## melt-quenched amorphous Co₀.₅₉Fe₀.₂₉B₀.₁₂
ML-r²SCAN results
remark: a learned potential made the glass; the modulus is about 15% above a fully relaxed glass's
Young's modulus of elasticity: 164 GPa